Surrogate-model predictions

{"compound": "RbTmS₂ (101̄4) [R3̄m] on an InAs (110) [F4̄3m] substrate", "method": "estimated r2SCAN+rVV10", "work of separation [J/m²]": 0.5}
{"compound": "RuB₂ (110) [Pmmn] on a Ca (100) [Fm3̄m] substrate", "method": "estimated r2SCAN+rVV10", "work of separation [J/m²]": 2.61}
{"compound": "TiGa₃ (112) [I4/mmm] on a RbAu (100) [Pm3̄m] substrate", "method": "estimated r2SCAN+rVV10", "remark": "this method failed a lab check: work of separation", "work of separation [J/m²]": 1.16}
{"compound": "P6322 Ni3N(0001) on I-42m Cu2ZnGeSe4(001)", "method": "estimated r2SCAN+rVV10", "remark": "this method failed a lab check: work of separation", "work of separation [J/m²]": 1.89}
{"compound": "YCo₅ (112̄1) [P6/mmm] on a Pt (111) [Fm3̄m] substrate", "method": "estimated r2SCAN+rVV10", "work of separation [J/m²]": 4.46}
{"compound": "Hf₃Al₃C₅ (0001) [P6₃/mmc] on a NaHF₂ (011̄2) [R3̄m] substrate", "method": "estimated r2SCAN+rVV10", "remark": "this method failed a lab check: work of separation", "work of separation [J/m²]": 1.08}
{"compound": "Im-3m Nb(100) on Pbam Y4C5(010)", "method": "estimated r2SCAN+rVV10", "work of separation [J/m²]": 3.9}
{"compound": "Cmcm Pd3S(111) on P4/nmm WO3(001)", "method": "estimated r2SCAN+rVV10", "remark": "this method failed a lab check: work of separation", "work of separation [J/m²]": 0.68}
{"compound": "TmIn₃ (111) [Pm3̄m] on a Ni (111) [Fm3̄m] substrate", "method": "estimated r2SCAN+rVV10", "work of separation [J/m²]": 3.06}
{"compound": "MoO₂ (100) [P2₁/c] on a MgCu₂ (111) [Fd3̄m] substrate", "method": "estimated r2SCAN+rVV10", "work of separation [J/m²]": 1.98}
{"compound": "film of Os (0001) on VSi₂ (0001)", "method": "estimated r2SCAN+rVV10", "remark": "this method has passed no lab check, and failed one on pairs that react", "work of separation [J/m²]": 5.04}
{"compound": "R-3m Bi3Se4(0001) on Pnma Cr3C2(100)", "method": "estimated r2SCAN+rVV10", "work of separation [J/m²]": 2.68}
{"compound": "Ta₂Si (211) [I4/mcm] on a RbErO₂ (101̄4) [R3̄m] substrate", "method": "estimated r2SCAN+rVV10", "remark": "this method failed a lab check: work of separation", "work of separation [J/m²]": 1.25}
{"compound": "I41md NbP(101) on I4/mmm MoSi2(001)", "method": "estimated r2SCAN+rVV10", "work of separation [J/m²]": 3}
{"compound": "Bi₂O₂Se (103) [I4/mmm] on a NaScO₂ (0001) [R3̄m] substrate", "method": "estimated r2SCAN+rVV10", "work of separation [J/m²]": 0.54}
{"compound": "Fm-3m Co2FeAl(110) on C2/m Sb2AsS2(20-1)", "method": "estimated r2SCAN+rVV10", "remark": "this method failed a lab check: work of separation", "work of separation [J/m²]": 1.63}
{"compound": "P4/mbm Hf3Si2(100) on C2/c BiVO4(010)", "method": "estimated r2SCAN+rVV10", "remark": "this method failed a lab check: work of separation", "work of separation [J/m²]": 2.89}
{"compound": "Hf₃Ge₂ (111) [P4/mbm] on a 4H SiC (101̄0) substrate", "method": "estimated r2SCAN+rVV10", "remark": "this method failed a lab check: work of separation", "work of separation [J/m²]": 3.38}
{"compound": "Tc (0001) [P6₃/mmc] on a CuAl₂ (101) [I4/mcm] substrate", "method": "estimated r2SCAN+rVV10", "work of separation [J/m²]": 3.94}
{"compound": "SrSe (100) [Fm3̄m] on an YOF (0001) [R3̄m] substrate", "method": "estimated r2SCAN+rVV10", "work of separation [J/m²]": 0.36}
{"compound": "TaN (100) [Fm3̄m] on a V (110) [Im3̄m] substrate", "method": "estimated r2SCAN+rVV10", "work of separation [J/m²]": 4.07}
{"compound": "film of Al (111) on Pd-terminated PdCoO₂ (0001)", "method": "estimated r2SCAN+rVV10", "remark": "this method has passed no lab check, and failed one on pairs that react", "work of separation [J/m²]": 5.27}
{"compound": "Ni₃Se₂ (101̄1) [R32] on a ZnS (110) [F4̄3m] substrate", "method": "estimated r2SCAN+rVV10", "remark": "this method failed a lab check: work of separation", "work of separation [J/m²]": 0.43}
{"compound": "AuSn (0001) [P6₃/mmc] on an ErMg (100) [Pm3̄m] substrate", "method": "estimated r2SCAN+rVV10", "work of separation [J/m²]": 3.35}
{"compound": "RbAu (110) [Pm3̄m] on a LaGaO₃ (100) [Pnma] substrate", "method": "estimated r2SCAN+rVV10", "work of separation [J/m²]": 0.66}
{"compound": "NbB₂ (101̄1) [P6/mmm] on a NiAl (110) [Pm3̄m] substrate", "method": "estimated r2SCAN+rVV10", "work of separation [J/m²]": 2.86}
{"compound": "Cu (100) [Fm3̄m] on an IrF₃ (101̄4) [R3̄c] substrate", "method": "estimated r2SCAN+rVV10", "remark": "this method failed a lab check: work of separation", "work of separation [J/m²]": 2.59}
{"compound": "film of Zr (0001) on Ta₂Si (101)", "method": "estimated r2SCAN+rVV10", "remark": "this method has passed no lab check, and failed one on pairs that react", "work of separation [J/m²]": 4.09}
{"compound": "film of Nb (110) on CaMoO₄ (112)", "method": "estimated r2SCAN+rVV10", "remark": "this method failed a lab check: a work of adhesion's change between two substrates", "work of separation [J/m²]": 2.02}
{"compound": "TaB₂ (0001) [P6/mmm] on a LaAlO₃ (110) [Pm3̄m] substrate", "method": "estimated r2SCAN+rVV10", "remark": "this method failed a lab check: work of separation", "work of separation [J/m²]": 2.19}
{"compound": "Cu (100) [Fm3̄m] on a CoPt (100) [P4/mmm] substrate", "method": "estimated r2SCAN+rVV10", "work of separation [J/m²]": 3.46}
{"compound": "RuAl (100) [Pm3̄m] on a LaAlO₃ (110) [Pm3̄m] substrate", "method": "estimated r2SCAN+rVV10", "remark": "this method failed a lab check: work of separation", "work of separation [J/m²]": 1.9}